Estimated by a model fitted to DFT

surrogate HSE06 gives a nitrogen substitutional on carbon paired with a lutetium substitutional on silicon in 4H-SiC a binding energy (positive if they attract) (between neutral defects) of 3.91 eV.

estimated HSE06 gives a fluorine substitutional on oxygen paired with a carbon substitutional on oxygen in hexagonal La$_{2}$O$_{3}$ [P$\bar{3}$m1, No. 164] a binding energy (positive if they attract) (C_O(-2) + F_O(-1) → C_O–F_O(-3)) of 0.15 eV.

ML-HSE06 predicts that a missing arsenic atom paired with an aluminum substitutional on gallium in zinc-blende GaAs has a binding energy (positive if they attract) (Al_Ga(0) + v_As(-1) → Al_Ga–v_As(-1)) of 0.11 eV.

ML-estimated HSE06 gives Ge on Mo's site next to interstitial Ni in 2H-MoS2 [P63/mmc] (remark: shallow levels aren't counted) a transition level below conduction band (0/-1) of 0.85 eV.

surrogate HSE06 predicts that C on Cd's site next to I on Te's site in zinc-blende CdTe [F-43m] has a binding energy (positive if they attract) (Fermi level at the conduction band's bottom) of 0.62 eV.

ML-predicted HSE06 gives potassium in an interstitial position paired with a substitutional vanadium dopant in Ge-I a binding energy (positive if they attract) (vanadium_Ge(-1) + K_i(+1) → vanadium_Ge–K_i(0)) of 0.58 eV.

ML-predicted HSE06 gives a titanium substitutional on aluminum paired with a molybdenum substitutional on aluminum in alpha-Al$_{2}$O$_{3}$ (remark: shallow levels aren't counted) a transition level above valence band (+2/+1) of 3.51 eV.

ML-HSE06 gives fluorine in an interstitial position paired with a copper substitutional on hafnium in HfZrO$_{4}$ [Pc, No. 7] (alloy in an ordered configuration) a binding energy (positive if they attract) (Cu_Hf(-3) + F_i(-1) → Cu_Hf–F_i(-4)) of 0.11 eV.